Estimated by a model fitted to DFT

{"compound": "monoclinic HfO2", "space_group": "P21/c", "system": "N on O's site next to interstitial vanadium (V, which isn't a vacancy)", "method": "ML-predicted hybrid DFT (HSE06)", "binding energy (positive if they attract) (Fermi level at the conduction band's bottom) [eV]": -0.12}
{"compound": "α-Al2O3", "system": "W on Al's site next to a vacancy of O", "method": "ML-estimated HSE06", "binding energy (positive if they attract) (W_Al(+1) + v_O(+2) → W_Al–v_O(+3)) [eV]": 0.1}